Rb₂S₂ in P6̄2m
functional: ML-r2SCAN+rVV10 and r2SCAN
max. thickness-mode k²: 0.21 %

Zr3CoLa3Sn2 in P-62m
functional: ML-r2SCAN
imaginary dielectric function ε2 (interband only) at 1.5 eV: 23.4